P6_3/mmc AgCoO2(0001)/Cmc2_1 Si2N2O(100) heterostructure, fit 3 | ML-r2SCAN+rVV10 with HSE06 band edges | valence offset (film less substrate) 1.64 eV
P2_13 FeSi(100)/C2/m BiSe2(10-1) heterostructure | ML-r2SCAN+rVV10 with HSE06 band edges | valence offset (film less substrate) -0.22 eV
P-4m2 InGaAs2(112) [zincblende (110)]/F-43m ZnTe(110) heterostructure | ML-r2SCAN+rVV10 with HSE06 band edges | valence offset (film less substrate) 0.33 eV
I-42d CdSiAs2(101) on R-3c NaNO3(10-14) | ML-r2SCAN+rVV10 with HSE06 band edges | valence offset (film less substrate) 3.49 eV
I-42d ZnSiAs2(110)/P6_3mc CdSe(10-10) heterostructure | ML-r2SCAN+rVV10 with HSE06 band edges | valence offset (film less substrate) 0.80 eV
F-43m ZnS(110)/I4/mmm Ca2ZnN2(001) heterostructure | ML-r2SCAN+rVV10 with HSE06 band edges | valence offset (film less substrate) -1.86 eV
Aem2 Bi2TeO5(100)/P4mm BaTiO3(110) heterostructure, fit 3 | ML-r2SCAN+rVV10 with HSE06 band edges | valence offset (film less substrate) 0.66 eV
Fm-3m K2O(110)/Pnma GeSe(100) heterostructure | ML-r2SCAN+rVV10 with HSE06 band edges | valence offset (film less substrate) -0.87 eV
R3m RbIO3(11-20) on I4mm Pb2ZrTiO6(110) [perovskite (100)] | ML-r2SCAN+rVV10 with HSE06 band edges | valence offset (film less substrate) -1.26 eV
Pnma GdAlO3(100)/P2/c InTaO4(110) heterostructure | ML-r2SCAN+rVV10 with HSE06 band edges (remark: 4f levels left out) | valence offset (film less substrate) 0.10 eV
P-1 HfZrO4(110) [baddeleyite (110)]/Fm-3m ThO2(111) heterostructure | ML-r2SCAN+rVV10 with HSE06 band edges | valence offset (film less substrate) 0.12 eV
P4/nmm WO3(001)/I4/mmm SrO2(001) heterostructure | ML-r2SCAN+rVV10 with HSE06 band edges | valence offset (film less substrate) -1.25 eV
Fm-3m CaO(100)/Fm-3m Mg2Sn(110) heterostructure | ML-r2SCAN+rVV10 with HSE06 band edges | valence offset (film less substrate) -3.65 eV
P-3m1 MgCl2(0001)/I4/mmm Bi2O2Se(103) heterostructure | ML-r2SCAN+rVV10 with HSE06 band edges | valence offset (film less substrate) -3.54 eV
P6_3/mmc SrAgP(10-10)/P4_2/nmc ZrO2(100) heterostructure, fit 2 | ML-r2SCAN+rVV10 with HSE06 band edges | valence offset (film less substrate) 4.09 eV
Pa-3 PtAs2(100)/F-43m InP(100) heterostructure, fit 2 | ML-r2SCAN+rVV10 with HSE06 band edges | valence offset (film less substrate) 0.47 eV